Estimates for ideal, clean interfaces

* CuS(0001) on top of LaTe(100): ML-r2SCAN+rVV10 work of separation 2.2 J/m²
* ZrRu(110) on top of Ca₄As₂O(101): ML-r2SCAN+rVV10 (remark: this method failed a lab check: work of separation) work of separation 1.7 J/m²
* LuS(100) on top of SiC(100) [F4̄3m]: ML-r2SCAN+rVV10 (remark: this method failed a lab check: work of separation) work of separation 3.6 J/m²
* R-3m Sb(0001) on Cmcm CaPtO3(010): ML-r2SCAN+rVV10 (remark: this method failed a lab check: work of separation) work of separation 0.8 J/m²
* Cmcm SrSn(010) on Fm-3m Pd(100): ML-r2SCAN+rVV10 work of separation 2.4 J/m²
* Pm-3m TiRe(100) on Fm-3m AcH2(111): ML-r2SCAN+rVV10 work of separation 2.6 J/m²
* R-3m PdCoO2(01-15) on Fm-3m Mg2Sn(111): ML-r2SCAN+rVV10 (remark: this method failed a lab check: work of separation) work of separation 2.6 J/m²
* NaScO₂(101̄4) on top of SiC(110) [F4̄3m]: ML-r2SCAN+rVV10 work of separation 2 J/m²
* SnO(001)/Rh(111) interface: ML-r2SCAN+rVV10 (remark: this method failed a lab check: a work of adhesion's change between two substrates) work of separation 2.1 J/m²
* PdAs₂(100) on top of ZrSi(010): ML-r2SCAN+rVV10 work of separation 1.8 J/m²
* VSi₂(0001)/CuPd(110) interface: ML-r2SCAN+rVV10 (remark: this method has passed no lab check, and failed one on pairs that react) work of separation 3.9 J/m²
* Pnma IrSi(101) on F-43m AlSb(110): ML-r2SCAN+rVV10 (remark: this method failed a lab check: work of separation) work of separation 1.7 J/m²
* Cu(110) on top of Nb₅Si₃(101): ML-r2SCAN+rVV10 work of separation 3.3 J/m²
* Pm-3m NdCd(100) on P42/mnm CrO2(110): ML-r2SCAN+rVV10 work of separation 4.1 J/m²
* Fm-3m Co2MnSi(110) on Pnma YF3(010): ML-r2SCAN+rVV10 (remark: this method failed a lab check: work of separation) work of separation 0.4 J/m²
* Nb₅Te₄(100) on top of Nb₃Sn(110): ML-r2SCAN+rVV10 work of separation 1.9 J/m²
* RbLuSe₂(101̄4) on top of CaCd₂Sb₂(0001): ML-r2SCAN+rVV10 work of separation 0.6 J/m²
* P42/mnm TaO2(100) on P6/mmm HfB2(0001): ML-r2SCAN+rVV10 work of separation 3.3 J/m²
* LaPt₂(110) on top of NdPt₂(110): ML-r2SCAN+rVV10 work of separation 3.6 J/m²
* C54-structured TiSi₂(010)/Ce(111) interface: ML-r2SCAN+rVV10 (remark: this method has passed no lab check, and failed one on pairs that react) work of separation 2.9 J/m²
* TbZn(100) on top of K₂PtS₂(001): ML-r2SCAN+rVV10 (remark: this method failed a lab check: work of separation) work of separation 1.2 J/m²
* LaPb₃(111) on top of MoB₂(011̄2): ML-r2SCAN+rVV10 work of separation 2.2 J/m²
* TiSe(101̄0) on top of Pd(100): ML-r2SCAN+rVV10 work of separation 2.7 J/m²
* Mg(0001) on top of PtIn₂(110): ML-r2SCAN+rVV10 work of separation 1.7 J/m²